Q: What does ML-r2SCAN give for TaLi<sub>3</sub>S<sub>4</sub> (P-43m)?
A: The mean lattice thermal conductivity with one isotope of each element at 300 K by the Boltzmann equation in r2SCAN is 2.3 W/(m K).

Q: What does ML-r2SCAN give for Ga4Sb3As (I-42m) (temperature: 300)?
A: The mean lattice thermal conductivity with one isotope of each element at 300 K by the Boltzmann equation in r2SCAN is 23 W/(m K).